Predictions of a model fitted to DFT for known or invented materials (not calculations):

ML-HSE06 run on Se3SnTh (Cmcm, No. 63) finished: predicted electronic band gap = 1.09 eV
ML-HSE06 run on Mg2N3Nb (C2/c, No. 15) finished: predicted electronic band gap = 2.32 eV
ML-GW (G₀W₀@r2SCAN) run on P2Sr2Zn (Ibam, No. 72) finished: predicted electronic band gap = 1.83 eV
ML-DD-RSH-CAM run on CHKN2 (P212121, No. 19) finished: predicted electronic band gap = 7.79 eV